ML-HSE06 predicts that orthorhombic Ba1 Ge1 Rb2 Te4 (P21212) has an estimated energy gap of 1.51 eV.
ML-r²SCAN with hybrid band edges gives the a-Ta0.9Tb0.1O2.4/4H-SiC heterojunction (remark: a learned potential made the glass; this method failed a lab check; 4f levels left out) an electron injection barrier of 0.35 eV.
ML-r2SCAN predicts that tetragonal Be6 Ca4 Ni1 Yb2 (I4/mmm) has an estimated energy gap of 0.00 eV.
ML-r²SCAN+rVV10 gives bilayer SnI4O12 (remark: this method failed a lab check) a separation work of 0.732 J m-2.
ML-r2SCAN gives the neutral Ge vacancy (VGe) in orthorhombic Ge3 La1 (Cmcm) (Ge-rich) a defect formation enthalpy ΔH_f of 0.72 eV.
ML-r²SCAN+U gives monoclinic Ca2 Mo1 O6 Y1 (P21/c) a K_0 of 150 GPa.
ML-HSE06 + spin-orbit coupling gives the Ga0.875In0.125N/Ga0.875Al0.125N interface, (0001) orientation, at the in-plane lattice constant of AlN (remark: this method failed a lab check) a valence band offset of In0.125Ga0.875N with respect to Al0.125Ga0.875N of 0.32 eV.
ML-r²SCAN+rVV10 gives triclinic C14H11Cl2N3O2 (P-1) a m_e* of 7.3 m0.
ML-r²SCAN+rVV10 gives orthorhombic Ag2 As1 Rb1 S4 (I222) an estimated energy gap of 0.80 eV.
ML-r²SCAN+rVV10 predicts that amorphous Ge27As30Se43 (remark: a learned potential made the glass) has a density of 4.53 g/cc.
ML-r²SCAN+rVV10 predicts that Fm-3m Al(111) on Pm-3m HoRh(111), fit 4 (remark: this method failed a lab check) has an interface separation energy of 3.61 J m-2.
ML-r²SCAN+rVV10 gives amorphous Ta2O5–Lu2O3–TiO2 (43 mol% Ta2O5, 32.5 mol% Lu2O3, 24.6 mol% TiO2) (remark: a learned potential made the glass) a formation energy per atom (E_form) of -3.35 eV atom⁻¹.